Estimated by a model fitted to DFT

Compound, Theory, Remark, Interfacial work of separation [J m-2]
RbTbS₂(101̄4) on a LaCuOSe(100) substrate, ML-r2SCAN+rVV10, -, 1
hexagonal NbN(101̄0) on a LuN(100) substrate, ML-r2SCAN+rVV10, this method failed a lab check: work of separation, 1.6
RbF(100) on a SrN₂O₆(100) substrate, ML-r2SCAN+rVV10, -, 0.3
Cu(100) on a CuAl₂(211) substrate, ML-r2SCAN+rVV10, -, 3.2
CrB(010) on an AgGaS₂(101) substrate, ML-r2SCAN+rVV10, this method failed a lab check: work of separation, 2.4
RuAl(110) on a Fe₃C(110) substrate, ML-r2SCAN+rVV10, -, 3.9
Ti(0001) on a Nb₃Te(110) substrate, ML-r2SCAN+rVV10, -, 4.7
LuNbO₄(110) on a BeO₂H₂(001) substrate, ML-r2SCAN+rVV10, -, 1